Neural-network predictions for known or invented materials:

At the ML-DFT-r2SCAN level, Cs2K4Rb3Eu3Fe2F24 in P-1 shows a Young's modulus of elasticity of 43.6 GPa. According to ML-r2SCAN+U, MnTlNaCl6 in No. 163 has an energy difference from the first conduction band to the next with the same spin of 0.21 eV. According to ML-DFT-r2SCAN, Cu6Ag2Ge in P-62m has a DOS at EF of 0.276 per eV per atom. At the ML-r2SCAN+SOC level, GeTe3S3O11 in No. 62 shows a spin splitting ΔCB of 0.0 meV. According to ML-r2SCAN+U, Cr2ZnCuBa4O12 in No. 83 has a Curie–Weiss temperature of -22 K. According to ML-DFT-r2SCAN, Pt3Fe2Nb3 in No. 12 has an unscreened free-electron (Drude) plasma energy of 3.70 eV. According to ML-DFT-r2SCAN, cobalt-zirconium-tantalum glass (50 at.% Co, 26 at.% Zr and 24 at.% Ta) (remark: a learned potential made the glass) has a mean bond length of 2.805 Å. At the ML-DFT-r2SCAN level, Ga8Cu4Sr in No. 139 shows a longitudinal wave velocity of 4.41 km/s.